# ML estimates for known or invented materials (not calculations)

| Formula | Symmetry | Method | Work function [eV] |
|---|---|---|---|
| monoclinic Ba9Ca3TiSi7(100) surface | P2/m | ML-r2SCAN meta-GGA | 2.0 |
| cubic Fe3CoAl4(321) surface | Im-3m | ML-r2SCAN meta-GGA | 4.4 |